crystal, space group, system, theory, remark, result
IrYb3, "Pm-3n, No. 223", "Yb vacancy (V_Yb) diffusion, path: the easiest", ML-r2SCAN on a learned potential's paths, -, migration barrier 0.69 eV
O15Sr5V4, "P-3c1, No. 165", "Sr vacancy (Va_Sr) diffusion, ion charge: 2, path: the easiest", ML-r2SCAN on a learned potential's paths, -, migration barrier 0.87 eV
In3N4Zn, "P-43m, No. 215", -, ML-r2SCAN+rVV10, -, shear modulus 44.7 GPa
Bi4As3PO16, P1, "(011) surface, from the bulk band edges", ML-hybrid DFT (HSE06), -, ionization potential 7.65 eV
AgNbO3, Cm, -, ML-DFT (r2SCAN), -, static dielectric constant 37.9
GaBi3O6, Cc, -, ML-r2SCANh, without LO-TO splitting, highest zone-center phonon 693 cm-1
"InSe(0001) [R3m]/MoO2(100) [P4_2/mnm] stack, fit 2", -, -, ML-r2SCAN+rVV10, this method failed a lab check, work of separation 0.20 J/m²
OSn, "Pca2_1, No. 29", -, ML-DFT (r2SCAN), -, mean linear thermal expansion at 300 K 14.1 ppm/K